Neither calculated nor measured, every value below is a machine-learned model's estimate of what the named method would find. Some random noise has been added.

Question: For Co at an interstitial site neighboring Mg at the Ge position (Co_{i}–Mg_{Ge}) in zinc-blende SiGe (F-43m, atomically ordered alloy), what is the binding energy of the complex (neutral pair from neutral constituents, positive if bound) in ML-predicted HSE06? Answer: 1.97 eV.
With ML-predicted HSE06, the binding energy of the added interstitial for a single Cu interstitial added to a dopant-vacancy complex of composition AlV in diamond-cubic germanium (remark: all defects neutral) is 2.8 eV.
The complex binding energy (energy released on pairing) for neutral pair from neutral constituents obtained with ML-predicted HSE06 for the Nb_Ge-S_i associate in zinc-blende SiGe (ordered arrangement of the alloy atoms) is 2.63 eV.
The ML-predicted r²SCAN functional places the solute segregation energy (energy with the dopant at its preferred interface site less that with it in the semiconductor) for Zn substituting for Ge at an interface site in the ZrC/Ge(110) stack (remark: an idealized interface) at about -1.3 eV.
Evaluating the complex binding energy (neutral defects, energy cost of separating the pair) for the complex formed by an interstitial zirconium atom and substitutional lithium in Si with ML-predicted HSE06 gives 2.74 eV.
When a nearest-neighbor Se_{O}–F_{O} pair in hafnon (hafnium silicate) is treated with ML-predicted HSE06, the binding energy (> 0 is attractive) for neutral defects is about 0.2 eV.
For reference, the ML-predicted r²SCAN segregation energy (dopant energy at the best interface site minus that inside the semiconductor) for Yb (fcc) on Si(111) with substitutional Sb at the interface (remark: an idealized interface) is -0.91 eV.
In ML-predicted HSE06, the binding energy E_b (energy released on pairing) for neutral pair from neutral constituents associated with a defect pair of the Sc interstitial and Pd substituting for Si in zinc-blende SiGe (F4̄3m, compositionally ordered alloy) is 2.38 eV.
When the Au interstitial located at the Si(111)/Au3Zn (relaxed from COD 1510522) boundary (remark: an idealized interface) is treated with ML-predicted r²SCAN, the segregation energy (best interface site versus semiconductor bulk, negative values favour pile-up) is -2.5 eV.
Based on ML-predicted HSE06, the E_bind (positive if bound) for neutral pair from neutral constituents for a Hf interstitial adjacent to a vanadium interstitial in ferroelectric orthorhombic HfO₂ is estimated at about 0.7 eV.
Here the interface segregation energy (lowest-energy interface site minus semiconductor bulk site) for an interstitial Fe atom at the a-Zr0.9Y0.1O1.95/Si(100) interface (remark: an idealized interface; a learned potential made the glass) is given by ML-predicted r²SCAN as about 0.0 eV.
Density functional theory with ML-predicted HSE06 puts the association energy (neutral defects, positive if bound) for a Te–Ag defect pair (Te<sub>O</sub>–Ag<sub>i</sub>) in MgO (Fm-3m, cubic) at 1.04 eV.
